Formula & Symmetry & Method & Result \\
\hline
Fm-3m Cu(111) on P42/mmc PtS(101) & - & ML-r2SCAN+rVV10 & minimum distance across the interface d$_{min}$ 2.27 Å \\
Mn(AlH$_4$)$_2$ & P$\bar{4}$n2 & ML-r2SCAN and HSE06 & (k_t²)_max 0.01 % \\